Formula	Space group	Case	Method	Remark	Result
BL BaCl2 (SG #164)	-	-	ML-r2SCAN+rVV10	this method failed a lab check	W_sep 0.287 J/m2
SrSnO3–LaScO3 heterointerface on YSc0.25In0.75O3(001)	-	-	an ML model of a dielectric-dependent hybrid with spin–orbit coupling	this method failed a lab check	CBO (LaScO3 relative to SrSnO3) 2.51 eV
orthorhombic KAl2SbO6	#33	-	ML-r2SCAN meta-GGA	-	enthalpy of formation -2.55 eV atom⁻¹
orthorhombic Be2Hf3CN4	#36	-	ML-r2SCAN meta-GGA	-	effective mass of electrons 0.51 mₑ
monoclinic C17H13NO4Ti	#4	paired Ti-on-N and N-on-Ti antisites, charge: 0	ML-r2SCAN+rVV10	-	ΔE for site exchange of a nearby atom pair 4.40 eV
tetragonal CsS2(110) slab	#122	-	ML-r2SCAN meta-GGA	-	surface formation energy 0.16 J/m2
amorphous Te79Sc17As4	-	-	ML-r2SCAN+rVV10	a learned potential made the glass	energy of formation -0.24 eV atom⁻¹
1T-TaS2/ML α-In2Se3 (tetrahedral In down) junction	-	-	ML-r2SCAN+rVV10 with HSE06 band edges	this method failed a lab check	n-type SBH 1.10 eV
orthorhombic Na6CdSb2TeSe8	#31	-	ML-r2SCANh	-	ε∞ 4.83
Mg on top of AlN (10-10)	-	-	ML-r2SCAN meta-GGA	-	interface energy 1.50 J/m2
cubic BCo3(110) slab	#221	-	ML-r2SCAN meta-GGA	-	surface formation energy 2.54 J/m2
orthorhombic CaNiTi2O6	#63	-	ML-r2SCANh	-	enthalpy of formation -2.97 eV atom⁻¹
Y2C3Sb	P21/c	Y and C on each other's sites, charge: 0	ML-r2SCAN meta-GGA	-	ΔE for site exchange of a nearby atom pair 6.15 eV
Mg8Fe3B3Rh3	Immm	-	ML-r2SCAN meta-GGA	-	predicted energy gap 0.00 eV
TiPd3Au2	P-3m1	(01-12) surface	ML-r2SCAN meta-GGA	-	electron work function 4.85 eV
ZnPt	Cmcm	-	ML-r2SCAN meta-GGA	-	ħω_p 6.85 eV